Estimates for ideal, clean interfaces

Within estimated r2SCAN+rVV10, a film of RuO₂ (110) [P4₂/mnm] on Mo₃Al₂C (100) [P4₁32] is found to have a W_sep of 3.6 J/m^2.
a film of LaMg (100) [Pm3̄m] on RhTe (101̄1) [P6₃/mmc] was studied in estimated r2SCAN+rVV10, where its W_sep equals 3.5 J/m^2.